Properties predicted by machine learning for possibly hypothetical materials.

Calculations on amorphous Ge19As12Te13Se56 with ML-HSE06 (remark: a learned potential made the glass) yield an estimated band gap excluding tail states of 2.09 eV.
With ML-r2SCAN, we obtain for the α-Ga2O3(0001)/Zr5Pb3 interface an interfacial energy per unit area (γ_int) of -3.72 J/m^2.
Calculations on a (01-12) slab of Ga2Mg2O5 (P-3m1) (from the bulk band edges) with ML-HSE06 yield an IP of 6.83 eV.
With ML-r²SCAN+D4, we obtain for GaTlAs2O6 (P2_1) a static dielectric constant of 10.3.
With ML-r²SCAN with HSE06's shift, we obtain for amorphous Ta65As21S14 (remark: a learned potential made the glass; this method failed a lab check) an estimated band gap energy by the Tauc method of 2.75 eV.
With ML-r²SCAN+rVV10 with HSE06 band edges, we obtain for an AlP(110) [F-43m]/In2Se3(10-10) [P6_1] stack, lattice match 2 a valence band offset ΔEv (positive if lower in In2Se3) of -0.02 eV.
Calculations on the AlN(0001)/Ca2N interface with ML-r2SCAN yield an interfacial energy per unit area (γ_int) of 1.28 J/m^2.
Calculations on a (100) slab of V3O4 (C2/m) with ML-r2SCAN yield a work function φ of 3.39 eV.